Estimated by a model fitted to DFT

With ML-estimated HSE06, we obtain for a Na_Hf substitution paired with a H_i interstitial in HfZrO4 (Pc) (an ordered alloy) (remark: shallow levels aren't counted) a +1/0 thermodynamic level (from VBM) of 0.82 eV.

Calculations on Mo on Ga's site next to Sn on Ga's site in β-Ga2O3 with ML-HSE06 (remark: shallow levels aren't counted) yield a ε(+2/+1) referenced to the valence band edge of 2.8 eV.

Calculations on Mn on Zr's site next to a vacancy of Zr in monoclinic ZrO2 with estimated HSE06 yield a binding energy (positive if they attract) (between neutral defects) of 0.53 eV.

With surrogate r2SCAN, we obtain for Mo in interstitial configuration [+1] in Si2N2O (orthorhombic) a migration enthalpy of 0.49 eV.

With ML-estimated HSE06, we obtain for the Se_C-V_C pair in 3C-SiC (F-43m) a binding energy (positive if they attract) (Se_C(+2) + v_C(0) + 2 e⁻ → Se_C–v_C(0)) of 1.54 eV.

With ML-HSE06, we obtain for the In_Sr-Li_Ti pair in tetragonal SrTiO3 a binding energy in the neutral charge state of 3.29 eV.

With ML-HSE06, we obtain for the Ca_Zn-Sc_In pair in InGaZnO4 (P2/m) (an ordered alloy) a binding energy (positive if they attract) (Ca_Zn(+1) + Sc_In(0) → Ca_Zn–Sc_In(+1)) of 0.12 eV.

With surrogate HSE06, we obtain for one Mg atom in place of a host Hf atom directly beside one Mg atom in place of a host Hf atom in hafnon (HfSiO4) a complex binding energy, Mg_Hf(0) + Mg_Hf(+1) → Mg_Hf–Mg_Hf(+1) of 0.92 eV.

Calculations on the Mg-on-Al substitution adjacent to one Al atom in an interstitial position in zinc-blende AlAs with ML-predicted HSE06 yield a binding energy, neutral complex from neutral partners of 2.72 eV.

With surrogate HSE06, we obtain for the In_Hf-La_Hf complex in HfO2 (Pca21) (remark: shallow levels aren't counted) a +1/0 level relative to the VBM of 0.52 eV.

With ML-estimated HSE06, we obtain for F on O's site next to Sc on Si's site in α-quartz SiO2 an energy lowering upon pairing, F_O(-1) + Sc_Si(-1) → F_O–Sc_Si(-2) of -0.28 eV.

With ML-predicted HSE06, we obtain for a complex of Fe at a site normally held by Al and Be occupying one Al site at nearest-neighbour separation in wurtzite AlN a complex binding energy, Be_Al(-1) + Fe_Al(-1) → Be_Al–Fe_Al(-2) of -0.43 eV.

Calculations on the V_S-Ni_i complex in zinc-blende ZnS with ML-HSE06 yield a pair binding energy (v_S(0) + Ni_i(0) → v_S–Ni_i(0)) of 0.96 eV.

With surrogate HSE06, we obtain for a nearest-neighbor pair of Y substituting for Zn and a Ba atom occupying a Zn site in wurtzite ZnO a pair binding energy for a Fermi level at mid-gap of 0.03 eV.

Calculations on an extra Ni atom between lattice sites next to the P_Si substitutional defect in diamond cubic Si (Fd-3m) with surrogate HSE06 yield a fixed-charge binding energy for P_Si(+1) + Ni_i(0) → P_Si–Ni_i(+1) of -0.08 eV.

With surrogate HSE06, we obtain for W migration by the interstitial mechanism in LaAlO3 (R-3c) (rhombohedral, charge +4) an activation energy for migration of 2.29 eV.